Source of all values: a machine-learned model estimating the named method's output, not calculations or measurements. Some random noise has been added.

At the estimated r2SCAN level, the relaxed work of separation (cost per unit area of detaching the film, with the impurity on the more favourable face) for the interface between Sn(100) and PtSi(111) (MnP structure) containing N at a coverage of 1/4 ML (remark: not checked against measurements) is 1.2 J/m².
If estimated r2SCAN+rVV10 is used for an overlayer of Cd(0001) on Al-ended AlB2(0001) (aluminium diboride structure) with an amount of B equivalent to 0.57 ML at the buried interface (remark: this method has passed no lab check, and failed one on pairs that react), the resulting film-substrate work of separation (including relaxation, with the impurity remaining on the surface where it is more stable) is 0.7 J/m².
Applied to Ir(111) bonded to A-type sesquioxide-type La2O3(0001) with 13.1 atoms of S per square nanometre in between (remark: not checked against measurements), estimated r2SCAN gives the relaxed adhesion energy (work per area to split the interface, minimized over which surface keeps the impurity) as 0.27 J/m2.
The value we adopt for the estimated r2SCAN relaxed work of separation (cost per unit area of detaching the film, with the impurity on the more favourable face) of a film of Pt(111) on β-gallia-type Ga2O3(100) with Si at 7.6 atoms per nm² at the interface (remark: not checked against measurements) is 0.2 J/m².
System: a layer of Ta(110) on a substrate of YAlO3(100) (orthorhombic perovskite structure) with 0.90 ML of N sandwiched between them (remark: this method failed a lab check: a work of adhesion's change between two substrates); functional: estimated r2SCAN+rVV10; relaxed work of separation (cost per unit area of detaching the film, with the impurity on the more favourable face): 1.9 J/m2.
Within the estimated r2SCAN approximation, the relaxed work of separation for Zr-ended Zr2SnC(0001) (211 MAX structure) covered first with F at 1/3 monolayer coverage and then with V(110) (remark: not checked against measurements) takes the value 1.92 J/m2.
If you need the work of separation (relaxed separated slabs minus the joined interface, per unit area, with the impurity on its preferred side) for Al(111) deposited over 6.1 O atoms per square nanometre on MoSi2(001) (molybdenum disilicide structure) (remark: not checked against measurements), estimated r2SCAN gives about 1.12 J/m².
Estimated r2SCAN | a film of Ir(001) on rutile-type TiO2(100) with 7.4 Cr atoms per square nanometre at the interface (remark: not checked against measurements) | separation energy per unit area (after relaxation, impurity kept on the side that minimizes the energy) | 2.0 J/m2
Our estimated r2SCAN+rVV10 estimate of the relaxed adhesion energy (work per area to split the interface, minimized over which surface keeps the impurity) for an interface holding 8.2e14 atoms/cm² of Mg between Cd(0001) and V-ended SrVO3(001) (cubic perovskite structure) (remark: this method has passed no lab check, and failed one on pairs that react) is about 1.5 J/m².
Estimated r2SCAN | NiAl(110) deposited over 4.8e14 B atoms per square centimetre on VSi2(11-21) (C40 structure) (remark: not checked against measurements) | relaxed separation work | about 2.19 J/m²
The estimated r2SCAN value of the impurity-modified work of separation for K(110) in contact with TiN(110) (rock salt structure) across an interface containing 7.0e14 O atoms per square centimetre (remark: not checked against measurements) is 1.60 J/m².
Applied to the Cu(111)/MgF2(110) (rutile structure) stack with Al at a coverage of 1/3 ML between the layers (remark: this method failed a lab check: a work of adhesion's change between two substrates), estimated r2SCAN+rVV10 gives the relaxed work of adhesion as 0.8 J/m².
Using estimated r2SCAN+rVV10, we find that the relaxed work of separation for Bi(0001) deposited over an amount of S equivalent to 1.88 ML on bixbyite-type In2O3(110) (remark: this method failed a lab check: a work of adhesion's change between two substrates) is 0.53 J/m2.
With exchange and correlation described by estimated r2SCAN+rVV10, the relaxed separation energy per unit area for X1 oxyorthosilicate-type La2SiO5(-101) coated with Rh(001), with an amount of S equivalent to 0.65 ML at the boundary (remark: this method failed a lab check: a work of adhesion's change between two substrates) is 0.5 J/m2.
In the case of Cu(111) in contact with Sr2TiO4(001) (K2NiF4 structure) across an interface containing F at a dose of 1.3e15 cm^-2 (remark: this method failed a lab check: a work of adhesion's change between two substrates), the relaxed work of separation (cost per unit area of detaching the film, with the impurity on the more favourable face) from estimated r2SCAN+rVV10 is about 1.9 J/m².
The table lists the estimated r2SCAN work of separation for PtCoO2(01-12) (delafossite structure) coated with Al3Sc(111), with F at a dose of 8.3e14 cm^-2 at the boundary (remark: not checked against measurements) as 1.3 J/m2.
With exchange and correlation described by estimated r2SCAN, the interfacial work of separation for the Sn(100)/CeO2(111) (fluorite structure) stack with 7.9e14 atoms/cm² of Cr between the layers (remark: not checked against measurements) is about 1.5 J/m².
